A machine-learned model estimated all of the following values to approximate the stated functional; they are not calculations or measurements. Some random noise has been added.

Here the binding energy E_b (neutral defects, positive = bound) for interstitial Na next to interstitial Nb in diamond cubic Si (Fd-3m) is given by ML-predicted HSE06 hybrid DFT as about 1.10 eV.
We report the ML-predicted r2SCAN meta-GGA segregation energy (best interface site versus semiconductor bulk, negative values favour pile-up) for an interstitial oxygen atom at the interface of Si (110) with an overlayer of TaRh3 (relaxed from COD 1537859) (remark: an idealized interface) as -0.3 eV.
For Mg on Ge's site next to interstitial N in zinc-blende SiGe (F-43m, an ordered alloy), the binding energy Eb (neutral defects, energy released on pairing) expected from ML-predicted HSE06 hybrid DFT is about 2.64 eV.
The ML-predicted r2SCAN meta-GGA segregation energy (minimum dopant energy over interface sites minus its energy within the semiconductor) for nitrogen on a host lattice site sitting between the NbCo2Ga film and the Si (100) surface (remark: an idealized interface) is -3.03 eV.
The pair binding energy for neutral defects (isolated defects minus complex) for Mo on Si's site next to Se on Si's site in diamond cubic Si (Fd-3m), according to ML-predicted HSE06 hybrid DFT, is about 2.1 eV.
Question: For Ga on In's site next to interstitial Zr in zinc-blende InP (F-43m), what is the E_bind (positive means attraction) for neutral pair from neutral constituents in ML-predicted HSE06 hybrid DFT? Answer: 0.5 eV.
Estimated work of separation for the Pb (001)/TaSi2 (10-11) junction incorporating boron impurities at 1.2e15 cm⁻² (remark: not checked against measurements) (ML-predicted r2SCAN meta-GGA): 0.3 J m-2.
Next is Sc-terminated ScB2 (0001) coated with Sn (100), with a sheet density of 1.1e15 boron atoms per cm² at the boundary (remark: not checked against measurements), where ML-predicted r2SCAN meta-GGA puts the interfacial work of separation (both surfaces relaxed, impurity retained by the one that binds it more strongly) at 1.46 J m-2.
